Estimates, from a fitted model

Columns: ML-estimated phonon thermal conductivity [W/(m K)]; ML-estimated bulk modulus [GPa]; ML-estimated Young modulus [GPa]
Ga2AlP3, 37 87 130
FeY2Te (Im-3, No. 204), 3.6 62 88
Cu1.06Mn0.784Mg0.196As0.96 (Pnma, No. 62), 1.9 74 88
Sn2TeSe, 0.9 38.6 44.1
EuCu1.75P1.6N0.4, 2.6 86 121
Tb5(SiBi)2, 2.3 67 96
Pr0.712Ce0.178Fe4Si12.02 (Im-3, No. 204), 5.5 151 264
In0.14Ga1.86Te3, 1.4 31.6 41.9
Ce0.765La0.135Mg4Sb12, 1.1 44.0 64
Ni3Tl2O2, 2.7 66 68
NiSe0.83S0.17, 3.6 102 104
NbCoN, 21 276 356
BaMg2As2, 5.1 44.8 84
Nd2Pd3O5, 6.8 138 140
TiTaNi5.75Cu0.25, 7.0 205 248
LiSb2, 1.5 33.3 43.9
LiAgSb6 (Im-3, No. 204), 1.0 46.4 46.0
MgVCo, 13 112 129
Eu0.96Ba0.04Ni2As2, 3.6 68 94
CoMoAs2, 10 153 218
SrAg2In2, 1.4 51 46.2
SrAg2Te2, 0.61 42.4 39.0
Zr5BeSb3, 5.9 115 176
Ba0.47Eu0.53Ge3Pt, 2.3 86 103